Task: estimate the ML-DFT (r2SCAN) result for Rh3Cu7 (C2/m).
Answer: shear modulus 62 GPa

Q: What does ML-r2SCAN+rVV10 give for SrSn₂Se₃ (P3̄m1)?
A: The shear modulus is 29.9 GPa.

Task: estimate the ML-DFT (r2SCAN) result for Ti₉O₁₂Se₂S (Pmmn).
Answer: shear modulus 44.1 GPa

Task: estimate the ML-DFT (r2SCAN) result for BaAl2Si3S10 (P4/mcc).
Answer: shear modulus 12.4 GPa